ML-DFT-r2SCAN gives RhPtPd (space group P4/nmm, tetragonal) an optical absorption per unit volume of a small spherical particle in water between 700 and 1350 nm of 1.68 μm²/μm³. ML-r2SCAN+rVV10 gives Cu₃TeN (space group P2₁/m, monoclinic) an optical absorption per unit volume of a small spherical particle in water between 700 and 1350 nm of 10.6 μm²/μm³.